Values estimated by a neural network for known or invented materials:

CuAl₂Te₃ [Pmma, orthorhombic], neutral Te vacancy, tellurium chemical potential at its upper limit; ML-r2SCAN+rVV10; defect formation energy: 2.65 eV
Sr2YCd2Sb3Te10 [P21], neutral Te vacancy, Te-rich; ML-r2SCAN+rVV10; defect formation energy: 1.59 eV
Sn3Mn2S3 [R-3], neutral S vacancy, S-rich; ML-r²SCAN; defect formation energy: 2.39 eV
Tl₂C₃S₃ [P1̄, triclinic], neutral S vacancy, sulfur chemical potential at its upper limit; ML-r²SCAN; defect formation energy: 1.30 eV
GaAgTe₂ [R3̄, rhombohedral], neutral Ga vacancy, gallium chemical potential at its upper limit; ML-r2SCAN+rVV10; defect formation energy: 1.96 eV
Zn₁₅BaS₁₆ [Pm, monoclinic], neutral Zn vacancy, zinc chemical potential at its upper limit; ML-r2SCAN+rVV10; defect formation energy: 3.67 eV
ZrMo3N6 [P63/mcm], neutral N vacancy, N-rich; ML-r²SCAN; defect formation energy: 0.30 eV
HoTlP₂O₈ [C2/c, monoclinic], neutral Tl vacancy, thallium chemical potential at its upper limit; ML-r²SCAN; defect formation energy: 6.99 eV